Surrogate-model predictions

Compound  Space group  Case  Method  Remark  Result
LaAlO3  -  diffusing As interstitials in charge state -1, rhombohedral  surrogate HSE06  -  diffusion barrier 0.96 eV
rutile GeO2  -  Cd_Ge-W_Ge pair  ML-predicted HSE06  -  binding energy (positive if they attract) (Fermi level at the valence band's top) 0.35 eV
crystalline InGaZnO4, with Ga and Zn ordered in rows  -  nearest-neighbor pair of a Be interstitial and a Ge atom occupying an In site  ML-estimated HSE06  -  binding energy (attraction positive) for Ge_In(+1) + Be_i(+2) → Ge_In–Be_i(+3) -0.5 eV
ZB GaAs  -  nearest-neighbor pair of a Co atom at an interstitial site and S at an As site  ML-estimated HSE06  shallow levels aren't counted  transition level above valence band (+2/0) 1.15 eV
zinc-blende GaSb  -  first-neighbour pair formed by F occupying one Sb site and interstitial Cl  estimated HSE06  -  energy gain upon F_Sb(0) + Cl_i(-1) → F_Sb–Cl_i(-1) 1.27 eV
bixbyite In2O3  -  first-neighbour pair formed by an extra F atom between lattice sites and Be occupying one In site  ML-estimated HSE06  -  charge-conserving binding energy for Be_In(-1) + F_i(-1) → Be_In–F_i(-2) -0.22 eV
diamond cubic Si  Fd-3m  complex of gallium on the silicon site and a selenium atom occupying a silicon site  ML-estimated HSE06  shallow levels aren't counted  transition level below conduction band (+1/0) 0.17 eV
diamond  -  carbon vacancy next to a Ni_i interstitial  ML-predicted HSE06  -  binding energy associated with v_C(-1) + Ni_i(-1) → v_C–Ni_i(-2) 6.01 eV
wurtzite GaN  P63mc  Y on Ga's site next to a vacancy of N  surrogate HSE06  -  pair binding energy at total charge +1 0.46 eV
TiO2  I41/amd  Cr migration by the interstitial mechanism, anatase, charge +4  ML-predicted r2SCAN  -  activation energy for migration 1.34 eV
monoclinic HfO2  -  Re on Hf's site next to interstitial H  ML-estimated HSE06  shallow levels aren't counted  distance of the -1/-2 level below the conduction band 0.65 eV
alpha-quartz SiO2  P3221  Hf-on-Si substitution in the first coordination shell of substitutional Ca on the Si site  ML-HSE06  -  reaction energy gain for Ca_Si(-1) + Hf_Si(0) → Ca_Si–Hf_Si(-1) 0.51 eV
2H-MoS2  -  complex of a Sc_Mo substitution and a W atom occupying a Mo site  surrogate HSE06  -  binding energy of the complex formed via Sc_Mo(-2) + W_Mo(0) → Sc_Mo–W_Mo(-2) -0.07 eV
Hf0.5Zr0.5O2 in hafnia's polar orthorhombic form, with Hf and Zr in alternate (001) planes  -  As atom occupying an O site next to Sr replacing a Hf atom  estimated HSE06  -  binding energy (positive if they attract) (between neutral defects) 3.54 eV
cubic Sc2O3  Ia-3  1NN complex of B substituting for Sc with the H interstitial  ML-estimated HSE06  -  complex binding energy for total charge -3 0.67 eV
zinc-blende AlAs  -  Ga on Al's site next to interstitial Ni  estimated HSE06  shallow levels aren't counted  thermodynamic charge transition level (+2/+1) from the valence band 0.22 eV
α-Al2O3  -  Be_Al substitutional defect as a nearest neighbour of the Ti-on-Al substitution  ML-predicted HSE06  -  neutral-state association energy 3.66 eV
4H-SiC  -  Ga_C substitutional defect with the Sb_C substitutional defect as its nearest neighbour  ML-HSE06  -  binding energy for E_F pinned at the conduction band's bottom 0.31 eV
A-type La2O3  -  Si occupying one La site adjacent to C substituting for La  surrogate HSE06  shallow levels aren't counted  transition level for +2/0 relative to the VBM 3.9 eV
zinc-blende InP  -  Se on P's site next to Zr on In's site  ML-predicted HSE06  -  binding energy for Se_P(+1) + Zr_In(+1) → Se_P–Zr_In(+2) -0.43 eV
rock-salt MgO  -  La_Mg-Co_i pair  ML-HSE06  -  energy gain upon La_Mg(+1) + Co_i(+1) → La_Mg–Co_i(+2) -0.36 eV
wurtzite ZnO  -  first-neighbour pair formed by substitutional Nb on the Zn site and one Na atom in an interstitial position  ML-predicted HSE06  -  binding energy (positive if they attract) (Nb_Zn(+3) + Na_i(+1) → Nb_Zn–Na_i(+4)) -1.34 eV
AlN  P63mc  substitutional Ta on the Al sublattice diffusing with a Al vacancy in the -1 charge state, wurtzite  ML-predicted r2SCAN  -  kinetic barrier to long-range diffusion 2.93 eV
SiGe, ordered as zinc blende (the real alloy is random)  -  interstitial N atom next to Sb at a site normally held by Si  ML-predicted HSE06  -  complex binding energy, Sb_Si(+1) + N_i(-1) → Sb_Si–N_i(0) 0.5 eV
ZnS  F-43m  Zn-site Sr with an adjacent Zn vacancy, q = -2, zinc-blende  surrogate HSE06  -  energy barrier for diffusion (excluding formation) 1.87 eV
monoclinic ZrO2  -  nearest-neighbour pair of Fe occupying one Zr site and one Nb atom in place of a host Zr atom  estimated HSE06  -  binding energy (positive if they attract) (Fe_Zr(-2) + Nb_Zr(+1) → Fe_Zr–Nb_Zr(-1)) 0.56 eV
CaF2  -  Pd_int in charge state 0, fluorite-type  surrogate HSE06  -  hopping barrier for long-range diffusion 0.86 eV
diamond-cubic Ge  -  Sb occupying one Ge site directly beside the Ge interstitial  surrogate HSE06  shallow levels aren't counted  CBM-referenced depth of ε(+1/0) 0.06 eV
bulk hexagonal BN  -  Na atom occupying a B site next to a Na_i interstitial  estimated HSE06  shallow levels aren't counted  0/-1 level relative to the VBM 1.74 eV
hafnon, HfSiO4  -  substitutional Zn on the Si site immediately neighbouring the C_i defect  estimated HSE06  -  charge-conserving binding energy for Zn_Si(-1) + C_i(+4) → Zn_Si–C_i(+3) 3.03 eV
ceria (CeO2)  Fm-3m  substitutional La on the Ce site adjacent to C substituting for O  ML-HSE06  shallow levels aren't counted  -2/-3 level, VBM-referenced 3.09 eV
zinc-blende GaP  -  nearest-neighbor pair of S on the P site and Br at a P site  ML-HSE06  -  complex binding energy with E_F at the conduction band's bottom 0.19 eV